Estimates, from a fitted model

# ML-estimated bulk modulus [GPa]; ML-estimated volume per atom [Å³]; ML-estimated melting point T_m [kelvin]; ML-estimated thermal conductivity [W m⁻¹ K⁻¹]; ML-estimated shear modulus μ [gigapascals]
Ge0.47Sn0.53Te: 32.4, 30, 790, 0.98, 13.4
CN2: 86, 8.6, 610, 76, 65
AlCrCo intermetallic: 155, 12.3, 1700, 20.1, 96
yttrium silver germanide (YAgGe): 93, 20, 1800, 2.44, 56
BaAgO3: 79, 15.1, 1300, 3.17, 29.2
Ca2AsRhIBr3: 24.2, 30, 1000, 0.66, 11.9
CaH4C4SO4 (space group Iba2, no. 45): 29.1, 10.8, 660, 1.79, 13.6
lanthanum titanium telluride (La2TiTe4): 47.6, 31, 1600, 0.77, 24.9
Ho3H14Pt9C19: 63, 11.7, 960, 8.1, 28.0
CeTlTe2: 31.5, 36, 1400, 0.91, 17.1
Zr6AlSiC4: 156, 15.2, 2600, 19.2, 118
Ba0.92Ni4Sb2.43Sn9.57: 84, 23, 1000, 16.8, 40.2
potassium zirconium oxide (K4Zr3O14): 57, 14.7, 1400, 2.70, 28.6
palladium tungsten nitride (Pd2W3N): 346, 13.3, 2000, 18.7, 129
Cs2Ce: 3.94, 77, 480, 3.20, 1.91
CaMn3C2O10: 99, 11.0, 1300, 2.63, 43.1
EuNi2As1.57P0.43: 83, 16.2, 1500, 14.0, 45.5
sodium iron oxide (NaFe5O8): 160, 11.0, 1600, 5.6, 56
FeCuNi intermetallic: 150, 11.7, 1400, 93, 59
InFe2: 114, 14.5, 1300, 17.7, 48.8
Si3Pt (space group Pm-3m, no. 221): 138, 15.4, 1000, 20.9, 33.0
NaCr(CCl3)2: 14.1, 23, 590, 1.34, 7.7
samarium cobalt copper oxide (SmCo4Cu3O12): 202, 9.4, 1500, 6.2, 99
GaCoPO: 119, 13.5, 1500, 15.3, 63